Calculated results with some random noise added

| compound | symmetry | case | method | remark | result |
|---|---|---|---|---|---|
| polar orthorhombic HfO2 | Pca21 | Ta replacing a Hf atom beside a Sc atom occupying a Hf site | approximate HSE06 | some electrons of Sc_Hf–Ta_Hf(-8) may be the host's own; Sc_Hf–Ta_Hf(-8) may not be converged; some electrons of Ta_Hf(-5) may be the host's own; Ta_Hf(-5) may not be converged | complex binding energy with E_F at the conduction band's bottom -0.31 eV |
| β-Ga2O3 | C2/m | single Ga interstitial as a nearest neighbour of substitutional Mg on the Ga site | approximate HSE06 | - | binding energy (positive if they attract) (Mg_Ga(-1) + Ga_i(+3) → Mg_Ga–Ga_i(+2)) 1.54 eV |
| crystalline InGaZnO4, with Ga and Zn ordered in rows | - | Al_Zn-N_O pair | approximate HSE06 | - | binding energy for Al_Zn(+1) + N_O(0) → Al_Zn–N_O(+1) -0.41 eV |
| diamond-cubic Ge | Fd-3m | nearest-neighbor pair of a Li_i interstitial and a V_Ge vacancy | approximate HSE06 | the atom fills the vacancy | stabilization energy of the pair in v_Ge(-1) + Li_i(+1) → v_Ge–Li_i(0) 0.9 eV |
| 4H-SiC | P63mc | Sc_Si-V_Si complex | approximate HSE06 | Sc_Si–v_Si(-3) can rearrange into a lower defect; Sc_Si–v_Si can rearrange into a lower defect; v_Si can rearrange into a lower defect | defect-pair binding energy for Sc_Si(-1) + v_Si(-2) → Sc_Si–v_Si(-3) -1.07 eV |
| β-Si3N4 | - | carbon in place of one silicon atom paired with substitutional magnesium on the silicon sublattice | approximate HSE06 | some electrons of C_Si–Mg_Si(-4) may be the host's own; C_Si–Mg_Si(-4) may not be converged | binding energy for C_Si(-2) + Mg_Si(-2) → C_Si–Mg_Si(-4) -0.9 eV |
| wurtzite GaN | - | Li replacing a Ga atom beside Al in place of one Ga atom | approximate HSE06 | - | Fermi-level-dependent binding energy at the valence band's top 0.18 eV |
| monoclinic ZrO2 | - | Ca on Zr's site next to Ge on Zr's site | approximate HSE06 | the host may rearrange around Ca_Zr–Ge_Zr(0); the host may rearrange around Ca_Zr(0) | binding energy in the neutral charge state 1.06 eV |
| cubic Y2O3 | Ia-3 | Al occupying one Y site and a single Zr atom replacing Y on neighbouring sites | approximate HSE06 | - | binding energy with pair and constituents neutral -0.73 eV |
| sinoite (Si2N2O) | - | F substituting for O with Al occupying one Si site as its nearest neighbour | approximate HSE06 | - | complex binding energy with E_F at mid-gap 1.5 eV |
| HfZrO4 | Pc | Al_Hf-Si_Hf pair, an ordered alloy | approximate HSE06 | - | binding energy associated with Al_Hf(-1) + Si_Hf(0) → Al_Hf–Si_Hf(-1) 0.88 eV |
| α-quartz SiO2 | P3221 | Mg occupying one Si site with the Li interstitial as its nearest neighbour | approximate HSE06 | - | binding energy (Fermi level at mid-gap) 3 eV |
| hexagonal La2O3 | - | nearest-neighbor pair of a vacant O site and F at an O site | approximate HSE06 | - | pair binding energy (F_O(+1) + v_O(+1) → F_O–v_O(+2)) -0.06 eV |
| fluorite CaF2 | - | nearest-neighbour configuration of a vacancy left by a missing Ca atom and the Ca monovacancy | approximate HSE06 | v_Ca–v_Ca(-4) may not be converged | binding energy with the Fermi level at the conduction band's bottom -2.01 eV |
| tetragonal rutile SnO2 | - | Al on Sn's site next to Al on Sn's site | approximate HSE06 | - | complex binding energy with E_F at mid-gap -0.36 eV |
| C | Fd-3m | As substituting for C directly beside a single H interstitial | approximate HSE06 | - | binding energy, neutral complex from neutral partners 2.21 eV |